Estimates, from a fitted model

For each compound: ML-estimated highest Γ-point phonon frequency [cm⁻¹]; ML-estimated total thermal conductivity [W m⁻¹ K⁻¹]; ML-estimated formation enthalpy [eV/atom]
tetragonal SrSiAs$_{2}$ (I$\bar{4}$2d): 428, 3.74, -0.73
erbium cobalt telluride Er$_{7}$Co$_{2}$Te$_{2}$: 184, 1.17, -0.72
InAs$_{0.48}$Sb$_{0.52}$: 212, 8.1, -0.20
zinc antimonide Zn$_{2}$Sb: 179, 19.8, -0.04
cesium silver sulfide CsAgS$_{5}$: 476, 0.60, -0.42
holmium praseodymium ruthenium oxide Ho$_{1.25}$Pr$_{3.75}$Ru$_{2}$O$_{12}$: 740, 1.97, -2.94
iron silver fluoride FeAgF$_{4}$: 563, 1.75, -2.10
iridium cobalt oxide Ir$_{0.4}$Co$_{0.6}$O$_{2}$: 761, 16.7, -0.99
sodium praseodymium indium hydride NaPrIn$_{7}$H$_{8}$: 1240, 2.51, -0.09
ScAsO$_{4}$: 914, 9.3, -2.58
AsH4FO4: 3055, 1.79, -1.27
Ba$_{3}$NiBi$_{2}$N$_{2}$O$_{12}$: 1295, 1.02, -1.64
potassium rhodium germanide K$_{2}$RhGe$_{2}$: 346, 5.6, -0.36
praseodymium beryllium oxide Pr$_{2}$BeO$_{4}$: 762, 2.82, -3.55
ScH3: 1573, 12.3, -0.52
Sr0.97Ni0.03O: 279, 5.7, -2.98
Ba$_{3}$MoNb$_{0.5}$Sb$_{0.5}$O$_{8.5}$: 923, 1.20, -2.79
Gd$_{0.97}$Sm$_{0.03}$Fe$_{3}$B$_{4}$O$_{12}$: 1312, 5.6, -2.47
RbGaF4: 580, 2.55, -3.06
SrAlAsO5: 971, 2.99, -2.75
Li$_{2}$Nb$_{2}$Si$_{2}$Tc$_{2}$O$_{17}$: 1102, 2.58, -2.35
CsCaCS$_{3}$F: 1247, 1.03, -1.62
HfZnCl6: 362, 1.17, -1.88
K6Se7: 241, 0.98, -1.04